All values below are estimates from a machine-learned model of what the named method would give, not calculations or measurements. Some random noise has been added.

The ML-predicted HSE06 functional places the vacancy-dopant cluster binding energy (amount by which the neutral cluster lies below all its isolated neutral parts) for a complex of one vacancy and two Bi and two Te on adjoining lattice sites in germanium at 7.7 eV.
Using ML-predicted HSE06, we find that the binding energy (separated minus paired, all defects neutral) for the Br-on-F substitution with Sb at a site normally held by F as its nearest neighbour in CaF2 is about -0.14 eV.
In this work, the minimum segregation energy (interface minus semiconductor interior, at the most favourable site) for an interface between Er and Si(110) containing a substitutional N atom (remark: an idealized interface) at the ML-predicted r2SCAN level is about -4.1 eV.
The ML-predicted r2SCAN result for the interface segregation energy (lowest-energy interface site minus semiconductor bulk site) of the Au interstitial sitting between the YGa6 film and the SiGe(110) surface (remark: an idealized interface) is -2.4 eV.
Checked the ML-predicted r2SCAN solute segregation energy (energy with the dopant at its preferred interface site less that with it in the semiconductor) for interstitial C at the boundary between Si(001) and a film of TiGa3 (relaxed from COD 1533859) (remark: an idealized interface) and got -1.8 eV.
The short answer is that the ML-predicted r2SCAN segregation energy (final minus initial energy as the dopant leaves the semiconductor interior for the best interface site) for the Hf interstitial placed at the Hf3Ge2 (U3Si2 type)-on-Si(001) interface (remark: an idealized interface) is -3.0 eV.
The work of separation (relaxed separated slabs minus the joined interface, per unit area, with the impurity on its preferred side) for Ga(010) on CrB-type TaB(111) with 11.7 F atoms per square nanometre where the two meet (remark: not checked against measurements), according to ML-predicted r2SCAN, is 1.0 J/m².
The short answer is that the ML-predicted HSE06 defect-pair binding energy (all species neutral, positive for attraction) for Se occupying one O site directly beside one Cr atom in an interstitial position in Hf0.5Zr0.5O2 in hafnia's polar orthorhombic form, with Hf and Zr in alternate (001) planes is 0.3 eV.
For Ba(110) deposited over 6.8 atoms of O per square nanometre on Co2Si-type Ni2Si(100) (remark: this method has passed no lab check, and failed one on pairs that react), the work of separation (relaxed, with the impurity staying on whichever surface gives the lower energy) expected from ML-predicted r2SCAN+rVV10 is about 0.8 J/m².
System: Cr at an interstitial site at the interface between LaGa2 and Si(001) (remark: an idealized interface); functional: ML-predicted r2SCAN; segregation energy: -0.8 eV.
